Formula & Functional & Result \\
\hline
sodium bromide (100) deposited on rhombohedral alumina (0001) & ML-r²SCAN+rVV10 with HSE06 band edges & E$_v$(NaBr) - E$_v$(Al$_2$O$_3$) 0.68 eV \\
Fm-3m LiI(100) on Fm-3m ZrO2(110) & ML-r²SCAN+rVV10 with HSE06 band edges & E$_v$(LiI) - E$_v$(ZrO$_2$) 1.74 eV \\
BiCuS$_2$ (001) deposited on bismuth diselenide (100) & ML-r²SCAN+rVV10 with HSE06 band edges & E$_v$(BiCuS$_2$) - E$_v$(BiSe$_2$) -0.33 eV \\
iridium trifluoride (10$\bar{1}$4) deposited on zinc oxide (10$\bar{1}$0) & ML-r²SCAN+rVV10 with HSE06 band edges & E$_v$(IrF$_3$) - E$_v$(ZnO) 0.92 eV \\
silver(III) oxide (010) deposited on cubic lanthanum aluminate (100) & ML-r²SCAN+rVV10 with HSE06 band edges & E$_v$(Ag$_2$O$_3$) - E$_v$(LaAlO$_3$) -0.07 eV \\
trigonal silicon nitride (10$\bar{1}$0) deposited on cubic gallium nitride (100) & ML-r²SCAN+rVV10 with HSE06 band edges & E$_v$(Si$_3$N$_4$) - E$_v$(GaN) 0.09 eV \\
lanthanum disilicate (001) deposited on tantalum(V) nitride (001) & ML-r²SCAN+rVV10 with HSE06 band edges & E$_v$(La$_2$Si$_2$O$_7$) - E$_v$(Ta$_3$N$_5$) -2.15 eV \\
R-3c ScBO3(10-14) on Fm-3m Cs2TeBr6(100) & ML-r²SCAN+rVV10 with HSE06 band edges & E$_v$(ScBO$_3$) - E$_v$(Cs$_2$TeBr$_6$) -1.54 eV \\
P4/nmm LaOF(100) on Pnma SnSe(100) & ML-r²SCAN+rVV10 with HSE06 band edges & E$_v$(LaOF) - E$_v$(SnSe) -2.68 eV \\
Pna21 ZnCl2(100) on P4mm BaTiO3(100) & ML-r²SCAN+rVV10 with HSE06 band edges & E$_v$(ZnCl$_2$) - E$_v$(BaTiO$_3$) -0.27 eV \\
orthorhombic perovskite barium titanate (010) deposited on cadmium oxide (100) & ML-r²SCAN+rVV10 with HSE06 band edges & E$_v$(BaTiO$_3$) - E$_v$(CdO) -0.42 eV \\
zinc telluride (110) deposited on monoclinic gallium oxide (100) & ML-r²SCAN+rVV10 with HSE06 band edges & E$_v$(ZnTe) - E$_v$(Ga$_2$O$_3$) 2.69 eV \\